ML estimates for possibly hypothetical materials.

Ni(111)/1L-ZrSe$_{2}$ junction by ML-r2SCAN+rVV10 with HSE06 band edges (remark: this method failed a lab check) -> electron Schottky barrier 0.30 eV
MoSi$_{2}$(110)/1L-MoSi$_{2}$N$_{4}$ junction by ML-r2SCAN+rVV10 with HSE06 band edges (remark: this method failed a lab check) -> electron Schottky barrier 0.24 eV
monolayer MoSSe (S side down) on V(110) by ML-r2SCAN+rVV10 with HSE06 band edges (remark: this method failed a lab check) -> electron Schottky barrier 0.77 eV
Pt(111)/1L-PdS$_{2}$ junction by ML-r2SCAN+rVV10 with HSE06 band edges (remark: this method failed a lab check) -> electron Schottky barrier 0.79 eV
monolayer HfSe2 on IrTe2 by ML-r2SCAN+rVV10 with HSE06 band edges (remark: this method failed a lab check) -> electron Schottky barrier 0.30 eV
HfSiS/1L-α-In$_{2}$Se$_{3}$ (tetrahedral In down) junction by ML-r2SCAN+rVV10 with HSE06 band edges (remark: this method failed a lab check) -> electron Schottky barrier 0.68 eV
HfTe$_{2}$/1L-MoSSe (Se side down) junction by ML-r2SCAN+rVV10 with HSE06 band edges (remark: this method failed a lab check) -> electron Schottky barrier 1.21 eV
Sb(0001)/1L-MoSSe (Se side down) junction by ML-r2SCAN+rVV10 with HSE06 band edges (remark: this method failed a lab check) -> electron Schottky barrier 0.51 eV
Ti(11$\bar{2}$0)/1L-PdSe$_{2}$ junction by ML-r2SCAN+rVV10 with HSE06 band edges (remark: this method failed a lab check) -> electron Schottky barrier 1.32 eV
TiC(100)/1L-PdSe$_{2}$ junction by ML-r2SCAN+rVV10 with HSE06 band edges (remark: this method failed a lab check) -> electron Schottky barrier 0.93 eV
Cd(10$\bar{1}$0)/1L-α-In$_{2}$Se$_{3}$ (octahedral In down) junction by ML-r2SCAN+rVV10 with HSE06 band edges (remark: this method failed a lab check) -> electron Schottky barrier -0.53 eV
monolayer SnO on CoSi2(111) by ML-r2SCAN+rVV10 with HSE06 band edges (remark: this method failed a lab check) -> electron Schottky barrier 1.58 eV